Surrogate-model predictions

Calculations on a cubic LiZn(111)/orthorhombic Cu2SnTe3(010) junction with ML-estimated r2SCAN+rVV10 yield an ideal work of separation (W_sep) of 1.1 J/m2.